Estimates, from a fitted model

Columns: ML-estimated highest optical phonon frequency [THz]; ML-estimated volume per atom [Å^3]; ML-estimated melting point T_m [K]; ML-estimated thermal conductivity [W/mK]; ML-estimated Debye θ [K]
Sc2BSe2 is 17.9 18.03 1861 16 370
FeSn₃C₈Se₇O₅ is 51.0 23.7 649 1.9 164
As₀.₇Sb₁.₃O₃ is 23.5 16.43 795 1.6 247
La3V3Sn2S2O20 is 33.4 13.67 1550 2.1 366
BaMg(SiO₃)₂ is 33.2 13.14 1675 2.5 475
YHf₃N₅ is 21.7 12.38 2715 4.8 487
Li₃GdC₃O₉ is 44.6 10.57 1101 2.4 473
Pd₂Rh₂S₇ is 12.5 17.64 1201 19 292
BaCuO2 is 16.3 16.12 1649 2.8 326
NiScO3 is 18.6 9.82 1744 6.0 590
CaHf₂InSi₂C₂ is 18.6 16.50 1953 19 392
HfBi₂ is 4.17 26.6 1311 11 189
NaReCl₄O₂ [P2₁/c, monoclinic] is 25.2 23.3 436 1.2 155
CaAlGe [I4₁md, tetragonal] is 10.9 22.8 1334 13 288
LiEuZrO₄ is 21.2 12.51 1959 3.9 444
CoF₀.₈Cl₀.₂Br₂O₂ is 26.6 20.0 571 1.4 198